README: all listed values are machine-learned estimates of what the stated method would give and should not be cited as calculations or measurements. Some random noise has been added.

Applied to a Pd_Al-Cl_O pair in alpha-Al₂O₃, ML-estimated hybrid DFT (HSE06) gives the pairing energy (neutral defects, energy released on pairing) as 2.1 eV.
The value we adopt for the ML-estimated hybrid DFT (HSE06) binding energy Eb (energy released on pairing) for neutral defects of a pair made of Cu replacing B and S replacing As in cubic BAs (F4̄3m, No. 216) is 2.59 eV.
Within ML-estimated hybrid DFT (HSE06), the binding energy Eb for neutral defects (positive = bound) for a defect pair of Zn-site Na and Zn-site Ni in zinc-blende ZnSe comes to about 2.13 eV.
Q: What is the ML-estimated hybrid DFT (HSE06) association energy for neutral pair from neutral constituents (positive = bound) for C on N's site next to interstitial N in h-BN (P63/mmc)? A: 1.7 eV.
At the ML-estimated hybrid DFT (HSE06) level, the binding energy (positive if they attract) (between neutral defects) for the complex formed by manganese at an interstitial site and fluorine at an interstitial site in C-type Sc2O3 is 4.1 eV.
According to ML-estimated hybrid DFT (HSE06), the binding energy of the complex for neutral defects (> 0 is attractive) for the silicon–manganese complex (Si$_\text{S}$–Mn$_\text{i}$) in 2H-MoS$_{2}$ equals 2.3 eV.
Here the binding energy (positive if they attract) (between neutral defects) for Cl on As's site next to interstitial Ti in zinc-blende AlAs (F-43m) is given by ML-estimated hybrid DFT (HSE06) as about 0.3 eV.
Checked the ML-estimated hybrid DFT (HSE06) complex binding energy (positive means attraction) for neutral pair from neutral constituents for interstitial Sc next to interstitial vanadium in zinc-blende ZnS (F-43m) and got 2.2 eV.
Turning to the complex formed by an Al interstitial defect and a W interstitial defect in cuprite (Cu2O), the ML-estimated hybrid DFT (HSE06) binding energy (positive if they attract) (between neutral defects) amounts to 2.9 eV.
Going by ML-estimated hybrid DFT (HSE06), the binding energy of the complex (neutral pair from neutral constituents, positive if bound) for Ag on Be's site next to interstitial Ta in wurtzite BeO (P63mc) should be 7.10 eV.
The entry for a pair made of a Bi-for-Se substitution and a Bi-for-Se substitution (Bi(Se)–Bi(Se)) in cubic ZnSe records the ML-estimated hybrid DFT (HSE06) complex binding energy for neutral defects (positive if bound) as about 1.0 eV.
For the binding energy (neutral pair from neutral constituents, positive = bound) for the vacancy-Co pair (V<sub>Ga</sub>–Co<sub>Ga</sub>) in wurtzite GaN (P6<sub>3</sub>mc, no. 186), the ML-estimated hybrid DFT (HSE06) value is about 1.2 eV.
